{"formula": "junction between NaNbO3 and SrZrO3, coherently strained to (001)-oriented BaSn0.25Ti0.75O3", "xc": "an ML model of a dielectric-dependent hybrid + SOC", "remark": "this method failed a lab check", "valence band offset ΔEv (positive if lower in SrZrO3) [eV]": 0.63}
{"formula": "MgV2Rh9", "sg": "Cmcm", "xc": "ML-DFT (r2SCAN)", "shear modulus [GPa]": 124}
{"formula": "single-layer HfS2 supported on Pb(110)", "xc": "ML-r²SCAN+rVV10 with HSE06 band edges", "remark": "this method failed a lab check", "n-type Schottky barrier [eV]": 0.24}
{"formula": "palladium silver antimonide Pd4AgSb", "sg": "C2/m", "case": "(20-1) surface plane", "xc": "ML-DFT (r2SCAN)", "WF [eV]": 4.63}
{"formula": "Cr3Ta deposited on a-ZrO2, with 7 interfacial O atoms per nm²", "xc": "ML-DFT (r2SCAN)", "remark": "a learned potential made the glass; this method failed a lab check", "WF_eff [eV]": 4.30}
{"formula": "sodium strontium cadmium fluoride Na3SrCd2F9", "sg": "P-3m1", "xc": "ML-DFT (r2SCAN)", "me* [m_0]": 0.57}
{"formula": "amorphous Ta30Se70", "xc": "ML-r²SCAN with HSE06's shift", "remark": "a learned potential made the glass; this method failed a lab check", "predicted Tauc bandgap Eg [eV]": 1.93}
{"formula": "bcc elemental tantalum", "case": "silicon dissolved at low concentration", "xc": "ML-DFT (r2SCAN)", "impurity solution energy relative to its pure element [eV]": -0.68}
{"formula": "cadmium iron platinum oxide Cd2Fe5Pt8O28", "sg": "P4_2/mcm", "xc": "ML-DFT (r2SCAN)", "remark": "without LO-TO splitting", "maximum zone-center phonon frequency (no LO-TO splitting) [cm-1]": 715}
{"formula": "TbPtSb", "sg": "F-43m", "case": "Te on Sb's site", "xc": "ML-DD-RSH-CAM", "remark": "further charges may be stable; 4f levels left out", "(1+/0) charge transition level above the VBM [eV]": 0.73}
{"formula": "calcium manganese chromium selenide CaMnCr4Se8", "sg": "F-43m", "case": "at 300 K", "xc": "ML-DFT (r2SCAN)", "phonon thermal conductivity of the isotopically pure crystal [W/m-K]": 5.2}
{"formula": "titanium diphosphide", "sg": "Pnma", "case": "(001) surface plane", "xc": "ML-r²SCAN+rVV10", "specific surface energy [J/m²]": 1.46}
{"formula": "yttrium platinum germanide Y2Pt9Ge3", "sg": "C2/c", "xc": "ML-r²SCAN, quasi-harmonic to first order", "r²SCAN orientation-averaged coefficient of linear thermal expansion at 300 K [10⁻⁶/K]": 10.3}
{"formula": "Y4C7", "sg": "P21/c", "case": "interstitial Cu", "xc": "ML-hybrid DFT (HSE06)", "remark": "further charges may be stable", "(1+/0) charge transition level above the VBM [eV]": 0.82}
{"formula": "RaCaMn2Al4O12", "sg": "P4mm", "xc": "ML-r²SCAN+U and HSE06", "total (electronic + ionic) dielectric constant": 16.4}
{"formula": "chromium nickel carbide CrNiC", "sg": "P2_1/m", "xc": "ML-DFT (r2SCAN)", "predicted bandgap energy [eV]": 0.00}